Machine-learning estimates, not calculations

bixbyite indium(III) oxide (Ia$\bar{3}$), vacancy-phosphorus pair ($\mathrm{V_{O}}$–$\mathrm{P_{O}}$) by ML-HSE06 hybrid DFT (remark: shallow levels aren't counted) → trap level E$_t$ − E$_v$ (+3/+1) 1.39 eV